Surrogate-model predictions

rutile tin(IV) oxide (#136), interstitial Mn diffusion, q=0 | estimated HSE06 | migration barrier: 0.35 eV
orthorhombic yttrium(III) fluoride (#62), interstitial Sn diffusion, q=+4 | ML-predicted r2SCAN | migration barrier: 2.18 eV
MgO (Fm-3m), Pt migration by the interstitial mechanism, rock-salt, charge 0 | surrogate r2SCAN | migration barrier: 0.87 eV
zinc-blende ZnSe (#216), interstitial C diffusion, q=-2 | ML-HSE06 | migration barrier: 1.2 eV
ZrO2 (P21/c), Zn migration by the interstitial mechanism, monoclinic, charge +2 | ML-HSE06 | migration barrier: 2.19 eV
4H-carborundum (#186), interstitial Bi diffusion, q=+1 | ML-predicted r2SCAN | migration barrier: 2.43 eV
wurtzite aluminium nitride (#186), interstitial Te diffusion, q=0 | surrogate r2SCAN | migration barrier: 1.42 eV
zinc-blende indium monophosphide (#216), migration of the Al(In)–V(In) pair, q=-3 | ML-r2SCAN | migration barrier: 2.24 eV
hexagonal lanthanum sesquioxide (#164), migration of the As(O)–V(O) pair, q=-1 | ML-predicted r2SCAN | migration barrier: 2.85 eV
anatase titanium(IV) oxide (#141), interstitial I diffusion, q=-1 | estimated r2SCAN | migration barrier: 0.94 eV
orthorhombic disilicon dinitride oxide (#36), interstitial Ar diffusion, q=-2 | ML-estimated HSE06 | migration barrier: 1.12 eV
InGaAs2 (P-4m2), Ti migration by the interstitial mechanism, ordered zinc-blende, charge +4 | ML-estimated r2SCAN | migration barrier: 1.54 eV